Surrogate-model predictions

With ML-estimated r2SCAN, we obtain for Ge_Zn with a neighbouring V_Zn with charge 0 in zinc-blende ZnS a migration enthalpy of 1.8 eV.
Calculations on substitutional La on the B site adjacent to one Cu atom in an interstitial position in h-BN (space group P63/mmc) with surrogate HSE06 yield a binding energy (positive if they attract) (between neutral defects) of 1.63 eV.
Calculations on a complex of substitutional Ag on the C sublattice and a Si vacancy in 3C-SiC with ML-HSE06 (remark: shallow levels aren't counted) yield a 0/-1 level, VBM-referenced of 1.32 eV.
Calculations on Mo at a Zn site next to a missing O atom in wurtzite ZnO (space group P63mc) with surrogate HSE06 yield a binding energy (positive if they attract) (Mo_Zn(+2) + v_O(0) → Mo_Zn–v_O(+2)) of 0.18 eV.
Calculations on a complex of silicon on the selenium site and silicon in place of one tungsten atom in 2H-WSe2 (space group P63/mmc) with ML-estimated HSE06 yield a E_B (neutral) of 0.68 eV.
With surrogate HSE06, we obtain for Hf on Si's site next to La on Zr's site in ZrSiO4 (space group I41/amd) (remark: shallow levels aren't counted) an energy of the +1/0 transition above the valence band top of 0.2 eV.
With ML-estimated HSE06, we obtain for Be replacing a Zr atom paired with Ta substituting for Zr in baddeleyite (ZrO2) a charge-conserving binding energy for Be_Zr(-2) + Ta_Zr(0) → Be_Zr–Ta_Zr(-2) of 0.18 eV.
With surrogate r2SCAN, we obtain for migration of interstitial tungsten in TiO2 (space group P42/mnm) (rutile, charge +2) an activation energy for migration of 1.95 eV.
With estimated HSE06, we obtain for Zn in place of one Si atom beside P in place of one N atom in beta-Si3N4 (space group P63/m) a reaction energy gain for P_N(+2) + Zn_Si(0) + h⁺ → P_N–Zn_Si(+3) of 5.31 eV.
With ML-estimated HSE06, we obtain for a complex of interstitial vanadium and a calcium dopant on a copper site in Cu₂O (space group Pn3̄m, No. 224) a binding energy Eb (isolated defects minus complex) for (Ca_Cu-vanadiumᵢ)× formed from Ca_Cu• + vanadiumᵢ′ of 1.24 eV.
Calculations on Ag at a site normally held by Ga paired with Zr substituting for Ga at nearest-neighbour distance in beta-Ga2O3 (space group C2/m) with ML-estimated HSE06 (remark: shallow levels aren't counted) yield a +2/+1 charge-state transition energy above the VBM of 0.31 eV.
With estimated HSE06, we obtain for a single Sr atom replacing Si directly beside a single Hf vacancy in hafnon, HfSiO4 an energy lowering upon pairing, Sr_Si(0) + v_Hf(-2) → Sr_Si–v_Hf(-2) of 3.5 eV.
Calculations on a complex of substitutional Hf on the W sublattice and Mo in place of one W atom in 2H-WS2 with ML-estimated HSE06 (remark: shallow levels aren't counted) yield a location of ε(0/-1) above the valence band edge of 0.17 eV.
Calculations on the 1NN complex of the Sc_Ti substitutional defect with the Co_i defect in tetragonal SrTiO3 with estimated HSE06 (remark: shallow levels aren't counted) yield a location of ε(0/-1) above the valence band edge of 3.37 eV.
With ML-HSE06, we obtain for a nearest-neighbor pair of a Na interstitial and a vacant Al site in α-Al2O3 a binding energy (positive if they attract) (v_Al(+1) + Na_i(+1) → v_Al–Na_i(+2)) of 1.07 eV.
With ML-hybrid DFT (HSE06), we obtain for vanadium in an interstitial position complexed with beryllium in an interstitial position in C (space group Fd-3m, cubic) a complex binding energy (Fermi energy at mid-gap, positive if bound) of 1.26 eV.
With ML-predicted HSE06, we obtain for the As_Hf-Y_Hf complex in monoclinic HfO2 a pair binding energy (As_Hf(-1) + Y_Hf(-1) → As_Hf–Y_Hf(-2)) of -0.02 eV.
With ML-estimated HSE06, we obtain for K on the Zr sublattice directly beside the W-on-Hf substitution in HfZrO4 (space group Pc) (an ordered alloy) (remark: shallow levels aren't counted) a transition level above valence band (+1/-1) of 1.39 eV.
Calculations on a nearest-neighbor pair of a K atom occupying a Ga site and Ba substituting for Ga in wurtzite GaN with ML-HSE06 (remark: shallow levels aren't counted) yield a transition level above valence band (-1/-2) of 1.68 eV.
Calculations on the Pt_Si-O_i pair in zinc-blende SiGe (an ordered alloy) with ML-estimated HSE06 yield a charge-neutral pair binding energy of 0.41 eV.
Calculations on As on Si's site next to vanadium (V, which isn't a vacancy) on Si's site in diamond cubic Si (space group Fd-3m) with ML-HSE yield an Eb (energy cost of separating the pair) for As_Si^{•} + vanadium_Si′ → (As_Si–vanadium_Si)^{×} of 0.94 eV.
With ML-r2SCAN, we obtain for interstitial Te carrying total charge 0 in BAs (space group F-43m) (zinc-blende) a rate-limiting migration barrier of 1.82 eV.
Calculations on a nearest-neighbor pair of Ti at an Al site and Mo on the Al site in wurtzite AlN with ML-HSE06 (remark: shallow levels aren't counted) yield a transition level below conduction band (+1/0) of 2.26 eV.
With surrogate HSE06, we obtain for La on the Sn site paired with a N atom at an interstitial site in α-SnO (space group P4/nmm) a defect-pair binding energy for La_Sn(+1) + N_i(+1) → La_Sn–N_i(+2) of 0.17 eV.